Estimated by a model fitted to DFT

Calculations on XeIF7 (001) [I4/m]/ScN (100) [Fm-3m] with estimated r2SCAN+rVV10 yield a W_sep of 0.6 J m⁻².
Calculations on Cu3Au (111) on a La2SiO5 (−101) substrate with estimated r2SCAN+rVV10 (remark: this method failed a lab check: a work of adhesion's change between two substrates) yield a W_sep of 0.9 J m⁻².
Calculations on Cu15Si4 (110) [I-43d]/NbSi2 (10-10) [P6222] with estimated r2SCAN+rVV10 yield a W_sep of 3.6 J m⁻².
With estimated r2SCAN+rVV10, we obtain for Pt2Te3 (0001) [R-3m]/CuI (110) [F-43m] (remark: this method failed a lab check: work of separation) a W_sep of 0.2 J m⁻².
Calculations on P63/mmc Co(0001) on P4/nmm Ta2Se(001) with estimated r2SCAN+rVV10 yield a W_sep of 1.2 J m⁻².
With estimated r2SCAN+rVV10, we obtain for NiAl(110) on WC-ended W2C(110) (ζ-Fe2N structure) (remark: this method has passed no lab check, and failed one on pairs that react) a W_sep of 3.3 J m⁻².
With estimated r2SCAN+rVV10, we obtain for Y2Ge2O7 (100) [P43212]/ZnAl2S4 (111) [Fd-3m] a W_sep of 1.5 J m⁻².
Calculations on P63/mmc V2GaC(0001) on Pm-3m ThRh3(111) with estimated r2SCAN+rVV10 yield a W_sep of 5.1 J m⁻².
Calculations on Nb3Al2C (100) [P4132]/CaO2 (001) [I4/mmm] with estimated r2SCAN+rVV10 (remark: this method failed a lab check: work of separation) yield a W_sep of 7.8 J m⁻².
With estimated r2SCAN+rVV10, we obtain for Fd-3m LiGa(100) on R-3 Ba2BiSbO6(01-12) (remark: this method failed a lab check: work of separation) a W_sep of 0.8 J m⁻².
Calculations on Im-3m W(110) on P-3m1 Cs2PtC2(10-10) with estimated r2SCAN+rVV10 (remark: this method failed a lab check: work of separation) yield a W_sep of 0.6 J m⁻².
With estimated r2SCAN+rVV10, we obtain for I4/mcm Hf2Si(001) on I4/mmm NbPd3(101) a W_sep of 4.3 J m⁻².
Calculations on MnBi (10-10) [P63/mmc]/NbB (111) [Cmcm] with estimated r2SCAN+rVV10 yield a W_sep of 2.2 J m⁻².
Calculations on Pnma BaH2(100) on Pnma SrHfO3(101) with estimated r2SCAN+rVV10 yield a W_sep of 1.7 J m⁻².
With estimated r2SCAN+rVV10, we obtain for Pm-3m NdHg(111) on Pmn21 WTe2(001) a W_sep of 1.2 J m⁻².
With estimated r2SCAN+rVV10, we obtain for V (100) [Im-3m]/InGaSb2 (100) [P-4m2] [zincblende (110)] (remark: this method failed a lab check: work of separation) a W_sep of 2.4 J m⁻².